Estimates, from a fitted model

For each compound: ML-estimated electron effective mass [m₀]; ML-estimated average atomic volume [Å³]
tetragonal BeCdS2 (space group I-42d) = 0.288, 18.80
Sm5Tl3HgSe10 = 0.67, 28.3
Rb2Sr3Ca15Fe3S22 = 3.55, 24.0
YZn2GaO5 = 0.333, 12.12
Ba4Zn5Sn3As10 = 0.311, 25.9
hexagonal KCdSb (space group P6_3/mmc) = 0.066, 32.7
YAlNiO4 = 2.35, 10.66
EuHSeO5 = 7.2, 12.48
Ca0.7Cd0.75Ho1.1Sn0.45O4 = 0.421, 13.31
RbGaSe2 = 0.379, 30.2
tetragonal ErCsTe2 (space group P-42_1m) = 0.451, 38.4
BeSnSb2 = 0.235, 27.3
ScTeCl = 0.93, 28.2
BaSeS2 = 0.66, 25.7
I2O7 = 0.74, 14.39
Ba3N2 = 0.378, 27.6